| compound | space group | case | functional | remark | result |
|---|---|---|---|---|---|
| Ca3Pd7Zn2 intermetallic | R-3m | (10-17)-oriented surface | ML-r²SCAN | - | surface energy 1.21 J/m² |
| HoCuTeS | P3m1 | - | ML-r²SCAN+rVV10 | 4f levels left out | estimated band gap 1.13 eV |
| BaNi2O3 (barium nickel oxide) | Cmmm | (001)-oriented surface, from the bulk band edges | ML-r²SCAN | - | ionization potential 1.87 eV |
| Np2In2Te5 (neptunium indium telluride) | P-3m1 | (0001)-oriented surface | ML-rev-vdW-DF2 | - | work function 4.96 eV |